Estimates, from a fitted model

# ML-estimated forbidden gap [eV]; ML-estimated characteristic Debye temperature [K]; ML-estimated thermal conductivity [W/(cm K)]
Li₃N₆₀: 6.17 175 0.0188
AgSe₃Ta: 0.44 215 0.0086
Mn2CoRuO6: 0.98 453 0.0381
Ga₁.₃₉Cu₀.₆₁Se₂.₁: 1.66 265 0.0350
BaLu2O4: 4.98 359 0.0251
GaO₂Rb: 4.88 342 0.0424
V₀.₀₀₀₉Cd₀.₉₉₉₁Se: 1.76 180 0.070
K₂S₈Sn₃Te: 2.08 201 0.0086